README: all listed values are machine-learned estimates of what the stated method would give and should not be cited as calculations or measurements. Some random noise has been added.

With the ML-estimated HSE06 functional, the binding energy (energy released when two neutral defects form a neutral pair) for interstitial Al next to the Cr_Ge substitutional defect in SiGe (F-43m) works out to 2.4 eV.
Question: For a pair of adjacent defects in SiGe (F-43m) comprising Ag substituting for Si and one C atom in an interstitial position, what is the binding energy (separated minus paired, all defects neutral) in ML-estimated HSE06? Answer: about 0.8 eV.
With ML-estimated HSE06, the neutral-pair binding energy for F at a site normally held by Ge as a nearest neighbour of Se occupying one Ge site in germanium is 1.87 eV.
In ML-estimated HSE06, the pairwise binding energy associated with a single Zn interstitial paired with Se on the Ge sublattice at nearest-neighbour distance in SiGe, ordered as zinc blende (the real alloy is random) (remark: all defects neutral) is 1.6 eV.
At the ML-estimated HSE06 level, the total binding energy (energy released on assembling the neutral cluster from isolated neutral defects) for a single Si2SnV defect in germanium is about 1.54 eV.
According to ML-estimated HSE06, the binding energy (cost of moving the two defects far apart, all species neutral) for SiGe containing interstitial S and one Sb atom in place of a host Si atom as nearest neighbours equals 1.3 eV.
Applied to interstitial Co held at a dopant-vacancy complex of composition Ga4V in Ge, ML-estimated HSE06 gives the trap binding energy (last interstitial only, all species neutral, positive if trapped) as 2.26 eV.
In ML-estimated HSE06, the total neutral-cluster binding energy associated with a dopant-vacancy complex of composition C3SnV in germanium is about 0.9 eV.
We consider one Br atom in place of a host Si atom next to a single Ga atom replacing Si in SiGe, for which the ML-estimated HSE06 pair binding energy (energy of the isolated neutral defects minus that of the neutral pair) is about 1.2 eV.
For the neutral-interstitial binding energy of the N interstitial held at a complex of one vacancy and four Ga on adjoining lattice sites in silicon, ML-estimated HSE06 yields 3.5 eV.
The entry for a single Au atom replacing Si paired with Cu occupying one Ge site at nearest-neighbour distance in SiGe, ordered as zinc blende (the real alloy is random) (remark: all defects neutral) records the ML-estimated HSE06 pair binding energy as about 0.9 eV.
Turning to the Ta-on-Ge substitution immediately neighbouring one Mn atom in an interstitial position in germanium, the ML-estimated HSE06 neutral-pair binding energy (positive when the pair is more stable than its separate neutral parts) amounts to 2.00 eV.
Result for the Pt interstitial bound to a vacancy whose nearest neighbours include three B in Ge (remark: all defects neutral), ML-estimated HSE06 level, interstitial-to-cluster binding energy: 4.10 eV.
For a single Zr atom replacing Si and Au occupying one Si site side by side in SiGe, ordered as zinc blende (the real alloy is random), ML-estimated HSE06 gives the pair binding energy (energy of the isolated neutral defects minus that of the neutral pair) as 0.7 eV.
The ML-estimated HSE06 prediction for the defect-pair binding energy of a pair of adjacent defects in SiGe (F-43m) comprising Ca on the Si sublattice and substitutional Fe on the Si site (remark: all defects neutral) is about 0.83 eV.
ML-estimated HSE06 puts the total vacancy-dopant binding energy for a vacancy decorated with one Sn and two Al on adjacent substitutional sites in Si (Fd-3m) (remark: all defects neutral) at about 3.4 eV.
The short answer is that the ML-estimated HSE06 binding energy (separated minus paired, all defects neutral) for the first-neighbour pair formed by Cr on the Si sublattice and an extra F atom between lattice sites in SiGe is about 1.21 eV.
The ML-estimated HSE06 number for the incremental binding energy (separate cluster and interstitial minus the combined complex, all neutral) of one Au atom in an interstitial position held at the Ga4V complex in Ge is 4.77 eV.
